Compound  Symmetry  Theory  Remark  Result
Ag(111)/Sb₂O₃(100) interface  -  ML-r2SCAN+rVV10  this method failed a lab check  work of separation 0.4 J/m²
Hf₂Sc₆N₇  Fm3̄m, No. 225  ML-r²SCAN  -  resistivity at 300 K 20 μΩ cm
K12Mg2Sn3Po2Pd6Pb3  P1  ML-r²SCAN  -  hole mass 1.7 m_e
CuZn(110)/WB(110) interface  -  ML-r2SCAN+rVV10  this method failed a lab check  work of separation 3.0 J/m²